Estimates from a network trained on simulations for possibly hypothetical materials (not simulated directly)

formula	functional	remark	electron barrier [eV]
ML antimonene on a Mg (10-10) electrode	ML-r²SCAN+rVV10 with HSE06 band edges	this method failed a lab check	0.65
ML MoS2 on a RuAl (110) electrode	ML-r²SCAN+rVV10 with HSE06 band edges	this method failed a lab check	0.79
monolayer arsenene on NiSi2(111)	ML-r²SCAN+rVV10 with HSE06 band edges	this method failed a lab check	0.75
ML BiOCl on a 1T-TaSe2 electrode	ML-r²SCAN+rVV10 with HSE06 band edges	this method failed a lab check	0.37
ML antimonene on a Sc (0001) electrode	ML-r²SCAN+rVV10 with HSE06 band edges	this method failed a lab check	1.05
ML PbI2 on a TiS2 electrode	ML-r²SCAN+rVV10 with HSE06 band edges	this method failed a lab check	1.69
monolayer PdSe2 on MoSi2(110)	ML-r²SCAN+rVV10 with HSE06 band edges	this method failed a lab check	0.82
ML MoTe2 on a NiTe2 electrode	ML-r²SCAN+rVV10 with HSE06 band edges	this method failed a lab check	0.74